A fitted model's guesses for real and hypothetical materials (not simulated directly):

When YSeCl in P21/c is calculated with ML-r²SCAN+rVV10, the amorphous limit of the lattice thermal conductivity is 0.531 W m-1 K-1. We ran ML-r²SCAN+rVV10 on SrCu2GeSe4 in I222 and found that its largest site-resolved magnetic moment is 0.294 μ_B.